# ML estimates for materials that may not exist (not simulated directly)

We ran ML-r²SCAN on amorphous Al63Ti24Si13 oxide (remark: a learned potential made the glass) and found that its static dielectric constant is 10.8.
When amorphous Ba26Ta50Se24 is calculated with ML-r²SCAN (remark: a learned potential made the glass), the static dielectric constant is 16.5.
We ran ML-r²SCAN on amorphous Y$_{0.08}$Sb$_{0.15}$Te$_{0.49}$Se$_{0.28}$ (remark: a learned potential made the glass) and found that its static dielectric constant is 32.4.
When amorphous Ti$_{0.53}$B$_{0.47}$O$_{1.765}$ is calculated with ML-r²SCAN (remark: a learned potential made the glass), the static dielectric constant is 13.6.
We ran ML-r²SCAN on amorphous Hf56Mo44 oxynitride with 42% N (remark: a learned potential made the glass) and found that its static dielectric constant is 23.6.
When amorphous Hf$_{0.43}$Ta$_{0.29}$As$_{0.28}$ is calculated with ML-r²SCAN (remark: a learned potential made the glass), the static dielectric constant is 18.8.
When amorphous Hf$_{0.81}$Ti$_{0.1}$Si$_{0.09}$O$_2$ is calculated with ML-r²SCAN (remark: a learned potential made the glass), the static dielectric constant is 17.9.
We ran ML-r²SCAN on amorphous Al$_{0.41}$Ge$_{0.37}$Zr$_{0.22}$O$_{1.795}$ (remark: a learned potential made the glass) and found that its static dielectric constant is 11.0.
When amorphous As52Zn48 oxynitride with 50% N is calculated with ML-r²SCAN (remark: a learned potential made the glass), the static dielectric constant is 13.0.
We ran ML-r²SCAN on amorphous Ta$_{0.84}$Sr$_{0.1}$Si$_{0.06}$O$_{2.32}$ (remark: a learned potential made the glass) and found that its static dielectric constant is 17.1.
We ran ML-r²SCAN on amorphous Ta$_{0.79}$Te$_{0.17}$Si$_{0.04}$O$_{2.395}$ (remark: a learned potential made the glass) and found that its static dielectric constant is 18.4.
When amorphous Zr52Si48 oxide is calculated with ML-r²SCAN (remark: a learned potential made the glass), the static dielectric constant is 11.2.
When amorphous Si$_{0.66}$Al$_{0.26}$Na$_{0.08}$O$_{1.75}$ is calculated with ML-r²SCAN (remark: a learned potential made the glass), the static dielectric constant is 4.87.
We ran ML-r²SCAN on amorphous Ti69Lu31 oxide (remark: a learned potential made the glass) and found that its static dielectric constant is 24.3.
When amorphous Y66Ti34 oxide is calculated with ML-r²SCAN (remark: a learned potential made the glass), the static dielectric constant is 21.1.
We ran ML-r²SCAN on amorphous Al59Si26La15 oxide (remark: a learned potential made the glass) and found that its static dielectric constant is 9.5.
When amorphous Al$_{0.82}$La$_{0.18}$O$_{1.5}$ is calculated with ML-r²SCAN (remark: a learned potential made the glass), the static dielectric constant is 11.7.
We ran ML-r²SCAN on amorphous Si$_{0.46}$Sr$_{0.36}$Na$_{0.09}$P$_{0.09}$O$_{1.55}$ (remark: a learned potential made the glass) and found that its static dielectric constant is 7.9.
When amorphous HfLaO$_x$N$_y$ (Hf:La = 72:28, O:N = 87:13) is calculated with ML-r²SCAN (remark: a learned potential made the glass), the static dielectric constant is 22.1.
We ran ML-r²SCAN on amorphous Zn74Hf26 oxynitride with 19% N (remark: a learned potential made the glass) and found that its static dielectric constant is 16.0.
We ran ML-r²SCAN on amorphous Zn$_{0.43}$In$_{0.41}$Ga$_{0.16}$O$_{1.28}$ (remark: a learned potential made the glass) and found that its static dielectric constant is 14.2.
We ran ML-r²SCAN on amorphous Al$_{0.61}$La$_{0.18}$Ca$_{0.17}$Sr$_{0.04}$O$_{1.395}$ (remark: a learned potential made the glass) and found that its static dielectric constant is 12.3.
When amorphous Al$_{0.17}$Sb$_{0.26}$Se$_{0.23}$S$_{0.34}$ is calculated with ML-r²SCAN (remark: a learned potential made the glass), the static dielectric constant is 18.2.
When amorphous HfSiAlO$_x$N$_y$ (Hf:Si:Al = 76:15:9, O:N = 52:48) is calculated with ML-r²SCAN (remark: a learned potential made the glass), the static dielectric constant is 20.3.
We ran ML-r²SCAN on amorphous Ta$_{0.61}$Si$_{0.34}$Zr$_{0.05}$O$_{2.305}$ (remark: a learned potential made the glass) and found that its static dielectric constant is 11.6.
When amorphous Bi$_{0.44}$Pb$_{0.39}$Ba$_{0.17}$O$_{1.22}$ is calculated with ML-r²SCAN (remark: a learned potential made the glass), the static dielectric constant is 17.7.
When amorphous Nb$_{0.88}$Bi$_{0.12}$O$_{2.38}$ is calculated with ML-r²SCAN (remark: a learned potential made the glass), the static dielectric constant is 25.3.
We ran ML-r²SCAN on amorphous ZrHfO$_x$N$_y$ (Zr:Hf = 86:14, O:N = 60:40) (remark: a learned potential made the glass) and found that its static dielectric constant is 28.4.
We ran ML-r²SCAN on amorphous BaSiPO$_x$N$_y$ (Ba:Si:P = 40:37:23, O:N = 50:50) (remark: a learned potential made the glass) and found that its static dielectric constant is 11.3.
We ran ML-r²SCAN on amorphous Zr$_{0.83}$Mg$_{0.09}$La$_{0.08}$O$_{1.87}$ (remark: a learned potential made the glass) and found that its static dielectric constant is 23.5.
We ran ML-r²SCAN on amorphous Hf84Fe16 oxide (remark: a learned potential made the glass) and found that its static dielectric constant is 19.0.
When amorphous Nb$_{0.52}$Ga$_{0.31}$Bi$_{0.17}$O$_{2.02}$ is calculated with ML-r²SCAN (remark: a learned potential made the glass), the static dielectric constant is 19.2.